ML-r²SCAN gives strontium scandate (Cmcm) a high-frequency dielectric constant of 4.2.
ML-DD-r2SCANH with spin-orbit coupling predicts that Y₂MgTe₄ (R3̄m) has an estimated band-gap energy of 1.9 eV.
ML-r²SCAN gives Ba₂Se₃O₈ (P1̄) an average electron effective mass of 4 m0.
ML-PBE0 predicts that Zn₃AlGe₃F₂₁ (Cmc2₁) has a static dielectric constant of 5.8.
ML-HSE06 predicts that the Te_Be defect in BeMg₂Te₃ (Cc) (remark: further charges may be stable) has a (+/0) CTL above the VBM of 0.8 eV.
ML-r²SCAN gives ReTi₆N₄ (I4/mmm) a bare plasma frequency ω_pl of 3.9 eV.
ML-r²SCAN gives the (001) facet of Al₄Mg₇La₃ (Immm) a surface energy σ of 1.0 J/m^2.
ML-HSE06 gives LiH₄TaO₆·H₂O (P1̄) an estimated band-gap energy of 6.0 eV.
ML-r²SCAN predicts that the (111) facet of AgY₂Ge (P2₁/m) has an E_vac − E_F of 3.6 eV.
ML-r2SCAN+U predicts that VMn₂F₆ (P4₂/mnm) has an effective mass of holes of 17 m0.
ML-r²SCAN predicts that the (001) facet of potassium tetrachloropalladate (P4/ncc) (from the bulk band edges) has an ionisation energy of 5.2 eV.
ML-r²SCAN gives Ge in dilute solid solution in manganese metal (P4₁32) an enthalpy of solution from the pure element of -0.6 eV.
ML-r²SCAN gives amorphous Hf₆Se₇₃S₂₁ (remark: a learned potential made the glass) a static dielectric constant of 8.
ML-HSE06 + SOC predicts that the junction between Al₀.₈₇₅In₀.₁₂₅Sb and CdSe grown on GaSb(110) (remark: this method failed a lab check) has a VBM of In₀.₁₂₅Al₀.₈₇₅Sb relative to CdSe of 1.3 eV.
ML-r2SCAN+rVV10 predicts that Ag3SbO3 (Pna21) has a shear modulus of 14 GPa.
ML-r²SCAN predicts that the a-HfSiO₄–Ta₃Pd interface (remark: a learned potential made the glass) has an unrelaxed work of separation of 1.7 J/m^2.
ML-HSE06 + SOC gives Al0.9375Ga0.0625As0.375Sb0.625/CdSe0.375Te0.625 on CdTe(001) (remark: this method failed a lab check) a VBM of Al₀.₉₃₇₅Ga₀.₀₆₂₅As₀.₃₇₅Sb₀.₆₂₅ relative to CdSe₀.₃₇₅Te₀.₆₂₅ of 0.6 eV.
ML-r²SCAN gives the neutral V_Mo defect in cubic zirconium molybdate (P2₁3) (in the molybdenum-rich limit) an E_f of 11.9 eV.
ML-HSE06 + SOC predicts that the junction between In₀.₃₇₅Ga₀.₆₂₅P₀.₁₂₅Sb₀.₈₇₅ and Al₀.₅In₀.₅As grown on GaSb(001) (remark: this method failed a lab check) has a CBM of In₀.₅Al₀.₅As relative to In₀.₃₇₅Ga₀.₆₂₅P₀.₁₂₅Sb₀.₈₇₅ of -0.1 eV.
ML-r2SCAN+D3 predicts that amorphous As₂₁Te₇₉ (remark: a learned potential made the glass) has an energy of formation (E_form) of 0.1 eV per atom.
an ML model of a dielectric-dependent hybrid + SOC gives the junction between Sr₀.₅Ba₀.₅ZrO₃ and AgSb₀.₇₅Nb₀.₂₅O₃ grown on Sr₀.₅Pb₀.₅Hf₀.₇₅Sn₀.₂₅O₃(001) (remark: this method failed a lab check) a VBM of Ba₀.₅Sr₀.₅ZrO₃ relative to AgNb₀.₂₅Sb₀.₇₅O₃ of -0.9 eV.
ML-r²SCAN predicts that SrLu₂GeO₆ (C2/c) has a high-frequency dielectric constant of 3.4.
ML-r²SCAN predicts that Sn₃GaLa₄ (Pmm2) has a direction-averaged coefficient of linear thermal expansion (CLTE) at room temperature of 11 ppm/°C.
an ML model of a learned potential gives amorphous Ga₂₅Te₃Se₇₂ a specific mass of 4.5 g/cm3.